Rough figures, taken from calculations and perturbed at random

approximate HSE06 predicts that Mg on Hf's site next to Zr on Hf's site in HfO2 in Pca21 has an E_bind (Mg_Hf (q = -2) + Zr_Hf (q = 0) -> (Mg_Hf–Zr_Hf) (q = -2), positive = bound) of -0.09 eV.